Learned estimates of DFT results for materials that may not exist (not simulated directly).

ML-DFT (r2SCAN) run on ScAg4 contact to ZnS(001) finished: areal energy density of the interface = -0.18 J m⁻²
ML-DFT (r2SCAN) run on Pt3Si on Ga2AsSb(001) finished: areal energy density of the interface = 0.16 J m⁻²